Estimates, from a fitted model

Columns: ML-estimated thermal conductivity [W/(m K)]; ML-estimated volume per atom [Å³]; ML-estimated characteristic Debye temperature [K]
Sm2Pd2O7: 4.90, 12.24, 451
Mo2AsSe4: 5.9, 21.1, 242
Ca0.99Mn0.01O: 18.9, 13.85, 644
Si0.9Pb0.1: 12.0, 21.2, 429
Nb9PdP7: 10.3, 15.48, 437
CuBiSBr2: 0.73, 24.7, 173
TiCdS3: 1.16, 20.3, 280
EuTmSbP: 3.85, 27.0, 221